formula; symmetry; case; functional; remark; result
Sn3Bi8Ge5O28; No. 1; (100) face; ML-DFT (r2SCAN); -; specific surface energy 0.77 J/m²
non-crystalline In0.43Ta0.31Zr0.26O1.94; -; -; ML-r²SCAN with HSE06's shift; "a learned potential made the glass; this method failed a lab check"; estimated Tauc gap 4.27 eV
Li3Sb(111) [Fm-3m] on a Ge2As2Te5(0001) [P-3m1] substrate; -; -; ML-r²SCAN+rVV10; this method failed a lab check; interface separation energy 0.51 J/m²
Bi4Sn10Ga2In7Y16; No. 8; gallium–indium anti-site defect pair, charge: 0; ML-DFT (r2SCAN); -; energy cost of swapping two nearby atoms -0.05 eV
C6H14Pt2Sb; No. 2; -; ML-hybrid DFT (HSE06); -; estimated energy gap 2.59 eV
Sr2LaSm3Ga2O2; P4/mmm; -; ML-r²SCAN+rVV10; -; shear modulus μ 45.2 GPa
SnAg2Ca4; No. 166; -; ML-DFT (r2SCAN); -; formation energy -0.36 eV per atom
body-centered cubic Pt; -; Sn in dilute solid solution; ML-DFT (r2SCAN); -; heat of solution ΔH_sol from the pure element -1.42 eV
NiAl(110)/Sn-terminated SrSnO3(010) stack; -; -; ML-r²SCAN+rVV10 with HSE06 band edges; -; n-type SBH 0.58 eV
In0.8125Al0.1875As/Cd0.0625Mg0.9375S0.6875Se0.3125 on InP(001); -; -; ML-HSE06 + SOC; this method failed a lab check; conduction-band offset (Cd0.0625Mg0.9375S0.6875Se0.3125 minus In0.8125Al0.1875As) 0.92 eV
Al4SiCN4; No. 36; -; ML-hybrid DFT (HSE06); -; estimated energy gap 4.89 eV
Ta(110)/LiF(110) stack; -; -; ML-r²SCAN+rVV10 with HSE06 band edges; -; n-type SBH 4.87 eV
α-Mg2GeO4; -; neutral vacant germanium site, Ge-rich; ML-DFT (r2SCAN); -; ΔE_f 10.13 eV
NaCsHfF6; P-31c; -; ML-DFT (r2SCAN); -; hole eff. mass 24.6 m0
Fm-3m Ag(111) on I-42d BeGeP2(110); -; -; ML-r²SCAN+rVV10 with HSE06 band edges; this method failed a lab check; n-type SBH 0.92 eV
amorphous Ge23Se66S11; -; -; ML-r²SCAN+rVV10; a learned potential made the glass; energy of formation ΔE_f -0.13 eV per atom